Calculated results with some random noise added

4H-silicon carbide, Sc–Sc complex (Sc_Si–Sc_Si) by approximate HSE (remark: at or just beyond a band edge in HSE06) -> (+/0) defect level above the top of the valence band 0.07 eV
InGaZnO4 (IGZO) (space group P2/m, monoclinic), vacancy–N complex (Va_In–N_O), an ordered alloy by approximate HSE -> (0/3-) defect level above the top of the valence band 2.39 eV
wurtzite aluminum nitride, Ge–Ge complex (Ge_Al–Ge_Al) by approximate HSE (remark: the host may rearrange around Ge_Al–Ge_Al(-2)) -> (0/2-) defect level above the top of the valence band 5.2 eV
beta-silicon nitride, Si–Mg complex (Si_N–Mg_Si) by approximate HSE -> (2-/3-) defect level above the top of the valence band 4.05 eV
monoclinic zirconia (space group P21/c, monoclinic), Sr–N complex (Sr_Zr–N_O) by approximate HSE -> (3+/2+) defect level above the top of the valence band 0.95 eV
α-Al2O3 (space group R-3c), Hf on Al's site by approximate HSE (remark: some electrons of Hf_Al(-2) may be the host's own) -> (-/2-) defect level above the top of the valence band 8.07 eV
ordered Hf0.5Zr0.5O2 (space group Pc, monoclinic), Y–Y complex (Y_Hf–Y_Hf), an ordered alloy by approximate HSE (remark: the host may rearrange around Y_Hf–Y_Hf(+2); the host may rearrange around Y_Hf–Y_Hf(+1)) -> (2+/+) defect level above the top of the valence band 0.27 eV
monoclinic hafnium oxide (space group P21/c, monoclinic), Cu–Ba complex (Cu_i–Ba_Hf) by approximate HSE (remark: Ba_Hf–Cu_i(+3) may not be converged; the host may rearrange around Ba_Hf–Cu_i(+3)) -> (3+/2+) defect level above the top of the valence band 0.62 eV
wurtzite ZnO (space group P63mc), Cu on Zn's site next to Si on Zn's site by approximate HSE -> (2+/+) defect level above the top of the valence band 1.35 eV
bixbyite indium oxide, F–Ge complex (F_i–Ge_In) by approximate HSE (remark: Ge_In–F_i can rearrange into a lower defect) -> (+/0) defect level above the top of the valence band 0.69 eV
rutile (titanium dioxide), F–F complex (F_O–F_O) by approximate HSE (remark: sensitive to the host's soft mode) -> (2+/0) defect level above the top of the valence band 3.76 eV
β-gallium oxide (space group C2/m, monoclinic), Si–Li complex (Si_Ga–Li_Ga) by approximate HSE -> (+/0) defect level above the top of the valence band 1.48 eV
2H-molybdenum disulfide, Ta–N complex (Ta_Mo–N_S) by approximate HSE -> (0/-) defect level above the top of the valence band 0.74 eV
C-type scandium oxide, Zr–F complex (Zr_Sc–F_O) by approximate HSE -> (0/-) defect level above the top of the valence band 5.72 eV
alpha-quartz silica, Zr–Sn complex (Zr_Si–Sn_Si) by approximate HSE (remark: the host may rearrange around Sn_Si–Zr_Si(-1)) -> (0/-) defect level above the top of the valence band 6.7 eV
C (space group Fd-3m), Al on C's site next to O on C's site by approximate HSE (remark: Al_C–O_C(-3) may not be converged; at or just beyond a band edge in HSE06) -> (2-/3-) defect level above the top of the valence band 5.23 eV
alpha-quartz GeO2 (space group P3121), Mg on Ge's site by approximate HSE (remark: the host may rearrange around Mg_Ge(0); the host may rearrange around Mg_Ge(+1)) -> (+/0) defect level above the top of the valence band 0.48 eV
wurtzite gallium nitride (space group P63mc, hexagonal), vacancy–Sc complex (Va_Ga–Sc_Ga) by approximate HSE (remark: Sc_Ga–v_Ga can rearrange into a lower defect) -> (-/2-) defect level above the top of the valence band 2.03 eV
hafnon (hafnium silicate), H–vacancy complex (H_i–Va_O) by approximate HSE (remark: the atom fills the vacancy) -> (+/-) defect level above the top of the valence band 5.92 eV
zinc-blende InP (space group F-43m), Cd on In's site next to Cd on In's site by approximate HSE -> (-/2-) defect level above the top of the valence band 0.34 eV